Learned estimates of DFT results for real and hypothetical materials (not simulated directly)

Formula & Symmetry & System & Theory & Remark & Result \\
\hline
Zr2ZnBN & R3m & - & ML-DFT-PBEsol & - & resistivity at 300 K 26.1 μΩ cm \\
Rb2Cd2(SeO4)3 & P213 & (100) surface & ML-DFT-r2SCAN & - & surface energy 0.42 J/m² \\
CdTlAuGeS4 & C2 & - & ML-r2SCAN+rVV10 & - & hole mass 0.81 m_e \\
TiCoNiZn & #123 & (001) surface plane & ML-DFT-r2SCAN & - & surface energy 2.40 J/m² \\
RbTl$_{2}$Zn$_{2}$F$_{7}$ & #139 & - & ML-DFT-r2SCAN & - & mean electron effective mass 0.66 electron masses \\
zinc diphosphide (ZnP$_{2}$) & #14 & Au atom occupying a Zn lattice site (AuZn) & an ML model of the study of a defect (r2SCAN, against HSE06's band edges) & further charges may be stable & defect's formation energy in mid-gap, under the growth that favours it 0.87 eV \\
junction between In$_{x}$Ga$_{1-x}$As (x = 0.625) and In$_{0.375}$Al$_{0.625}$As$_{0.4375}$Sb$_{0.5625}$ grown on InAs(001) & - & - & ML-HSE06+SOC & this method failed a lab check & hole barrier from the first layer into the second -0.02 eV \\
palladium(001)/shcherbinaite-structured vanadium pentoxide (001) & - & - & ML-r2SCAN+rVV10 with HSE06 band edges & - & electron barrier 0.54 eV \\
VCu$_{2}$Pd$_{32}$Ru$_{3}$ & #182 & - & ML-DFT-r2SCAN & - & plasma frequency 3.32 eV \\
ZrIn$_{2}$Pd$_{5}$ & #139 & (001) surface plane & ML-DFT-r2SCAN & - & adsorption energy of CH3 by r2SCAN 0.62 eV \\
ZrMg$_{2}$Al$_{5}$ & #139 & - & ML-DFT-r2SCAN & - & formation energy -0.22 eV per atom \\
Y$_{3}$TiBiTeO$_{2}$ & #3 & - & ML-DFT-HSE06 & - & estimated band gap 0.36 eV \\
Sr$_{3}$Ta$_{2}$O$_{8}$ & #166 & (01$\bar{1}$2) surface plane, from the bulk band edges & ML-DFT-r2SCAN & - & ionization potential 6.21 eV \\
NaBa$_{2}$ReO$_{6}$ & #13 & - & ML-DFT-r2SCAN & - & mean electron effective mass 1.32 electron masses \\
glassy Zr–Al–Hf–O (14.1 at.% Zr, 11.6 at.% Al, 9.5 at.% Hf and 64.7 at.% O) & - & - & ML-r2SCAN+rVV10 & a learned potential made the glass & formation energy -3.55 eV/atom \\
Er$_{2}$Fe$_{17}$C$_{3}$ & #166 & (01$\bar{1}$8) surface plane & ML-DFT-r2SCAN & - & work function 3.88 eV \\